Estimated by a model fitted to DFT

compound; theory; remark; result
cubic C(111)/SrMg2Bi2(0001) interface; ML-predicted r²SCAN+rVV10; -; work of interfacial separation 0.41 J/m2
P-3m1 TiSe2(0001) on I41md NbP(001); ML-predicted r²SCAN+rVV10; -; work of interfacial separation 2.3 J/m2
Fm-3m Cu(111) on P63/mmc BaAgP(11-20); ML-predicted r²SCAN+rVV10; this method failed a lab check: work of separation; work of interfacial separation 1.85 J/m2
Ti3AlC(110)/NbRuSb(100) interface; ML-predicted r²SCAN+rVV10; this method failed a lab check: work of separation; work of interfacial separation 3.43 J/m2
Ag(100)/Cd(0001) interface; ML-predicted r²SCAN+rVV10; -; work of interfacial separation 1.66 J/m2
Ni3C(10-14)/K2PtCl4(001) interface; ML-predicted r²SCAN+rVV10; this method failed a lab check: work of separation; work of interfacial separation 0.62 J/m2
La2BiO2(101)/hexagonal MoTe2(0001) interface; ML-predicted r²SCAN+rVV10; this method failed a lab check: work of separation; work of interfacial separation 0.52 J/m2
hexagonal YSi2(11-20)/ScAs(100) interface; ML-predicted r²SCAN+rVV10; -; work of interfacial separation 0.9 J/m2
WSi2(001)/YPt2(110) interface; ML-predicted r²SCAN+rVV10; -; work of interfacial separation 3.82 J/m2
SrTl(111)/Sn(101) interface; ML-predicted r²SCAN+rVV10; -; work of interfacial separation 1.33 J/m2
PdCu3(100)/ZrB12(111) interface; ML-predicted r²SCAN+rVV10; -; work of interfacial separation 4.14 J/m2
SrPd5(0001)/ThTe(110) interface; ML-predicted r²SCAN+rVV10; -; work of interfacial separation 3.44 J/m2
V3Sb(111)/MgAu(111) interface; ML-predicted r²SCAN+rVV10; -; work of interfacial separation 2.7 J/m2
Tl2PtCl6(110)/Si(110) interface; ML-predicted r²SCAN+rVV10; -; work of interfacial separation 1.14 J/m2
C2/m CuAl(10-1) on Cmcm AgCuS(001); ML-predicted r²SCAN+rVV10; this method failed a lab check: work of separation; work of interfacial separation 2.04 J/m2
LaS(100)/YNi2(100) interface; ML-predicted r²SCAN+rVV10; -; work of interfacial separation 1.68 J/m2
CaAgAs(0001)/hexagonal CdSe(10-10) interface; ML-predicted r²SCAN+rVV10; -; work of interfacial separation 0.93 J/m2
GeO2(0001) (quartz structure)/Zr(0001) interface; ML-predicted r²SCAN+rVV10; this method failed a lab check: a work of adhesion's change between two substrates; work of separation (WoS) 2.14 J/m2
PtCoO2(0001)/A15 W(111) interface; ML-predicted r²SCAN+rVV10; -; work of interfacial separation 7.03 J/m2
VRh3(110)/Zr(10-10) interface; ML-predicted r²SCAN+rVV10; -; work of interfacial separation 5.62 J/m2
Ta5Ge3(110)/β-Co(111) interface; ML-predicted r²SCAN+rVV10; -; work of interfacial separation 4.16 J/m2
NiAl(110)/tetragonal MoO2(100) interface; ML-predicted r²SCAN+rVV10; -; work of interfacial separation 1.42 J/m2
Na(110)/Lu2Sn2O7(110) interface; ML-predicted r²SCAN+rVV10; this method failed a lab check: work of separation; work of interfacial separation 1.79 J/m2
ScSi(001)/Fe(100) interface; ML-predicted r²SCAN+rVV10; -; work of interfacial separation 3.58 J/m2
ReB2(10−10) (rhenium diboride type)/Pd(111) interface; ML-predicted r²SCAN+rVV10; this method has passed no lab check, and failed one on pairs that react; work of separation (WoS) 4.58 J/m2
β-Co(111)/LiNbO3(11-20) interface; ML-predicted r²SCAN+rVV10; this method failed a lab check: work of separation; work of interfacial separation 1.61 J/m2
P4/mbm Mo3B2(201) on Fm-3m Ag(100); ML-predicted r²SCAN+rVV10; -; work of interfacial separation 2.53 J/m2
Ag(111) on KBr(001) (rock salt structure); ML-predicted r²SCAN+rVV10; this method failed a lab check: a work of adhesion's change between two substrates; work of separation (WoS) 0.38 J/m2
V-terminated V3Si(111) (A15 type)/Ag(111) interface; ML-predicted r²SCAN+rVV10; this method has passed no lab check, and failed one on pairs that react; work of separation (WoS) 2.55 J/m2
GaN(11−20) (wurtzite type)/Ni(111) interface; ML-predicted r²SCAN+rVV10; this method failed its lab check; work of separation (WoS) 2.43 J/m2
Rb2Te(110)/As2Se3(010) interface; ML-predicted r²SCAN+rVV10; -; work of interfacial separation 0.35 J/m2
I4/mmm Y2BiO2(103) on I41/amd Mo2N(100); ML-predicted r²SCAN+rVV10; -; work of interfacial separation 1.92 J/m2